compound  space group  functional  predicted VBM–CBM gap [eV]
monoclinic Ca5SnW4O18  C2, #5  ML-DD-r2SCANH with spin-orbit coupling  3.89
hexagonal ZnBe3Te4  P63mc, #186  ML-HSE06  2.69
CuAsBr  R-3m  ML-HSE06  0.56
tetragonal VCu2Bi  P42/mmc, #131  ML-HSE06  0.00